Values estimated by a neural network for known or invented materials

ML-DFT (r2SCAN) gives the (001) facet of InTaS3 (Pnma, #62) a work function of 5.05 eV. ML-r2SCAN+rVV10 gives the (11-21) facet of CsC7Bi3 (P-6, #174) a surface energy of 0.44 J/m2.